Estimated by a model fitted to DFT

tetragonal CrO₂(100) covered by cubic VTc(111) by surrogate r2SCAN+rVV10 => ideal work of separation (W_sep) 3 J/m2
cubic Ag(111) covered by tetragonal Pd₄S(110) by surrogate r2SCAN+rVV10 => ideal work of separation (W_sep) 2.6 J/m2
rhombohedral BaSiF₆(112̄0) covered by cubic TiC(100) by surrogate r2SCAN+rVV10 (remark: this method failed a lab check: work of separation) => ideal work of separation (W_sep) 0.4 J/m2
cubic InP(100) covered by tetragonal PrOCl(001) by surrogate r2SCAN+rVV10 => ideal work of separation (W_sep) 0.6 J/m2